Machine-learning estimates, not calculations

ferroelectric orthorhombic HfO2, complex of boron substituting for hafnium and lithium in place of one hafnium atom
functional: estimated HSE06
remark: shallow levels aren't counted
ε(+1/0) − E_V: 0.92 eV